Surrogate-model predictions (not calculations).

We ran ML-r²SCAN on dimagnesium germanide (Mg2Ge) (Fm-3m) (remark: without LO-TO splitting) and found that its ω_max(Γ) is 250 cm⁻¹. We ran ML-r²SCAN+rVV10 on a-Si:H (52 at.% H, 1.643 g/cm3) (remark: a learned potential made the glass) and found that its E-modulus is 35.8 GPa. When Rb5LiInGa3Sb6 (P-1) is calculated with ML-r²SCAN+rVV10, the estimated VBM–CBM gap is 0.81 eV. We ran ML-r²SCAN with HSE06 band edges on YAs on a 6H-SiC(0001) substrate (remark: this method failed a lab check) and found that its electron injection barrier is 1.34 eV. We ran an ML model of a dielectric-dependent hybrid with spin–orbit coupling on the BaSn0.25Ti0.75O3–Ba0.5Sr0.5TiO3 heterointerface, pseudomorphic on KTa0.5Nb0.5O3(001) (remark: this method failed a lab check) and found that its Ev(first layer) - Ev(second layer) is -0.33 eV. We ran ML-HSE06 with spin–orbit coupling on the CdTe–CdSe0.5Te0.5 heterointerface, pseudomorphic on ZnTe(001) (remark: this method failed a lab check) and found that its Ec(second layer) - Ec(first layer) is -0.46 eV. When the (01-18) surface of La-Sn compound La3Sn2 (R-3) is calculated with ML-r²SCAN, the work function Φ is 3.05 eV. We ran ML-r²SCAN on Sn7AsP2 (I4/mmm) and found that its estimated VBM–CBM gap is 0.00 eV. We ran ML-PBEsol with spin–orbit coupling on the W-Nb compound W3Nb (Immm) and found that its room-temperature resistivity is 5.1 μΩ·cm. When monolayer GaSe on ZrSiTe is calculated with ML-r²SCAN+rVV10 with HSE06 band edges (remark: this method failed a lab check), the electron injection barrier is 1.56 eV. When C14H16Cl2PtSe2 (P-1) is calculated with ML-r²SCAN+rVV10, the formation enthalpy is -0.09 eV per atom. We ran ML-r²SCAN+rVV10 on Ge4AsTe5 (Immm) and found that its formation enthalpy is 0.05 eV per atom. We ran ML-r²SCAN+rVV10 on amorphous Mg45P31Si14Ni10 oxide (remark: a learned potential made the glass) and found that its material density is 2.98 g/cm3. When the (010) surface of TlNbO4 (P2/c) (from the bulk band edges) is calculated with ML-r²SCAN, the ionization potential (IP) is 7.15 eV. When Cu/Sb site exchange in Hf4CuSb2As6 (P4/mbm) (charge: 0) is calculated with ML-r²SCAN, the site-exchange energy for two neighboring atoms is 1.94 eV. When C12H8N2O9Cr2VBe2 (P-1) is calculated with ML-r²SCAN+rVV10, the CBM effective mass is 17.7 m₀. We ran ML-r²SCAN on the (110) surface of thorium scandium tantalum nitride ThSc7Ta2N11 (I-4m2) and found that its work function Φ is 2.25 eV. When the GaAs0.0625Sb0.9375–Al0.625Ga0.375As0.5Sb0.5 heterointerface, pseudomorphic on InP(001) is calculated with ML-HSE06 with spin–orbit coupling (remark: this method failed a lab check), the Ev(first layer) - Ev(second layer) is 0.72 eV. We ran ML-HSE06 with spin–orbit coupling on AlAs0.5625Sb0.4375/In0.3125Al0.375Ga0.3125As0.6875Sb0.3125 on InAs0.9375Sb0.0625(001) (remark: this method failed a lab check) and found that its Ev(first layer) - Ev(second layer) is -0.20 eV. When the yttrium manganese chromium oxide YMnCrO5 (P21/c) is calculated with ML-r²SCAN+U, the formation enthalpy is -2.67 eV per atom. When the (101) surface of potassium lithium thorium sulfide K2Li2ThS4 (C2/m) (from the bulk band edges) is calculated with ML-r²SCAN, the ionization potential (IP) is 4.95 eV. We ran ML-r²SCAN on the zinc cobalt sulfide Zn3Co3S8 (R-3m) and found that its intraband plasma frequency is 1.64 eV. When huntite-type gadolinium aluminium borate is calculated with ML-HSE06, the ion-clamped dielectric constant is 2.99. We ran ML-DD-RSH-CAM on a carbon atom occupying an arsenic lattice site (CAs) in skutterudite iridium triarsenide (remark: further charges may be stable) and found that its acceptor ionization energy (1−/0) is 0.00 eV. When Mo2GaC(0001) (P63/mmc) on top of NaBr(100) (Fm-3m) is calculated with ML-r²SCAN+rVV10 with HSE06 band edges (remark: this method failed a lab check), the electron injection barrier is 0.93 eV. When R-3m Bi3Se4(0001) on Fm-3m YB12(111) is calculated with ML-r²SCAN+rVV10 (remark: this method failed a lab check), the work of separation per unit area is 1.53 J m⁻². We ran ML-r²SCAN on the Zr-Zn-Cu-Ir compound Zr5Zn3Cu2Ir3 (P4/mmm) and found that its formation enthalpy is -0.55 eV per atom. We ran ML-r²SCAN+rVV10 on Na3Y2Se2S4 (I-42d) and found that its formation enthalpy is -1.63 eV per atom. We ran ML-r²SCAN+rVV10 on the francium palladium selenide Fr2PdSe2 (Immm) (remark: without LO-TO splitting) and found that its ω_max(Γ) is 221 cm⁻¹. We ran ML-r²SCAN on the Rh-Au compound RhAu8 (I4/mmm) and found that its bulk elastic modulus is 164 GPa. We ran ML-r²SCAN on the (100) surface of Mn3N2In3 (C2/m) and found that its surface energy σ is 0.70 J m⁻². We ran an ML model of a dielectric-dependent hybrid with spin–orbit coupling on the NaTaO3–NaTa0.5Sb0.5O3 heterointerface, pseudomorphic on Ba0.5Ca0.5Hf0.5Ti0.5O3(001) (remark: this method failed a lab check) and found that its Ev(first layer) - Ev(second layer) is 0.35 eV.